| compound | symmetry | system | functional | remark | result |
|---|---|---|---|---|---|
| Pd8ZnSb2 | Immm | - | ML-r2SCAN meta-GGA | - | shear modulus 42.2 GPa |
| Zn3BeSe4 | P-43m | Al on Zn's site, in the growth that favours it most | ML-r²SCAN with HSE06 band edges | further charges may be stable | formation energy with Fermi level in mid gap -0.02 eV |
| Cs2GaHF4 | P4/mmm | - | ML-r2SCAN meta-GGA | - | bulk modulus 30.6 GPa |
| HfV5B8 | P-4m2 | - | ML-r2SCAN meta-GGA | - | resistivity at 300 K 19.2 μΩ cm |